Estimates, from a fitted model

Columns: ML-estimated lattice parameter a [Å]; ML-estimated highest optical phonon frequency [cm⁻¹]; ML-estimated thermal expansion coefficient [10⁻⁶/K]; ML-estimated bulk modulus [GPa]; ML-estimated Debye θ [K]
Rh9Ni8Dy26 (P4/mbm, no. 127) is 9.27 183 13 72 190
HoB3.94Cu0.06 (P4/mbm, no. 127) is 7.97 1209 7.0 184 717
BiOBr0.91I0.09 (P4/nmm) is 3.957 485 22 41.8 163
NdCeGe (P63/mmc, no. 194) is 4.400 173 12 52 211
Ce3Sb5Mg (P63/mcm, no. 193) is 10.11 222 15 62 213
In0.2Sn0.8Te (Fm-3m, no. 225) is 6.90 55.0 21 37.6 187
Ga2.47Ge0.53Mn (P42/mnm, no. 136) is 7.93 271 17 89 343
Ru2CdSc3 (P4/mmm, no. 123) is 3.207 280 11 103 312
Zr2Ir0.99Rh0.01 (I4/mcm, no. 140) is 6.62 209 9 129 204
SrPt2Si2 (I4/mmm) is 4.266 354 13 128 258
Be2LiNa2H7 (P-421m, no. 113) is 5.787 1788 29 25.0 567
Sr5Nd8Co4O21 (I4/m) is 7.77 667 12 124 377
ScCuP2Te6 (P-31c, no. 163) is 7.46 444 14 28.1 162
IrMgBa3S6 (R-3c, no. 167) is 11.89 390 14 57 240
Rb4Ge2Au7 (R-3m, no. 166) is 6.83 211 27 33.8 126
BrH2F (P43212) is 5.201 2464 37 7.7 163
PrAl1.98Pd0.02Zn2 (I4/mmm, no. 139) is 4.177 308 15 75 373
ReLiSr3O6 (R-3c, no. 167) is 8.87 736 13 102 381
CdGdAsO (P4/nmm, no. 129) is 4.092 406 13 81 267
Au2MoP (Fm-3m, no. 225) is 6.014 300 12 164 191
YbPNi (F-43m) is 5.221 298 12 132 303
Er2Pd12P7 (P-6) is 9.69 380 13 154 255
W3Sc2O9 (P63/m, no. 176) is 7.39 796 6.2 162 435
SnRb2H6O12 (P-3, no. 147) is 7.99 2552 30 23.6 271
Ti4Ho2Sr6O17 (P63/mmc, no. 194) is 5.516 804 10 137 480
OsIn4Mg (I4/mcm, no. 140) is 7.85 250 15 78 236
Pt4NiYGe2 (R-3m, no. 166) is 6.87 262 11 178 235
IrHf3N (Pm-3m, no. 221) is 4.900 491 7.1 205 297
NaNdO2 (I41/amd) is 4.727 440 15 89 402
P3VS6 (P6322) is 9.57 567 20 18.0 240
YFeTeO6 (P312) is 5.185 738 6.0 151 492
GaSb2O2 (P4/mbm, no. 127) is 6.35 581 12 54 278